The numbers that follow are not calculations or measurements: all are machine-learned estimates of what the specified method would give. Some random noise has been added.

Density functional theory with estimated DFT-r2SCAN puts the dopant segregation energy for one cobalt atom in an interstitial position at the interface of Si(111) with an overlayer of PdGe (MnP type) (remark: an idealized interface) at -2.0 eV.
The estimated DFT-HSE06 value of the E_b for neutral defects (isolated defects minus complex) for a defect pair of a P-for-S substitution and a Ta interstitial (P(S)–Ta(i)) in 2H-MoS2 (P63/mmc, no. 194) is 2.2 eV.
Note on interstitial nickel added to a vacancy with two Sb on neighbouring lattice sites in Si-I: sequential binding energy (energy with which the preformed neutral cluster holds one further neutral interstitial) with estimated DFT-HSE06 is 2.7 eV.
For Ca on Mo's site next to interstitial Ag in 2H-MoS2 (P63/mmc), we find the estimated DFT-HSE06 Eb for neutral defects (> 0 is attractive) to be 1.8 eV.
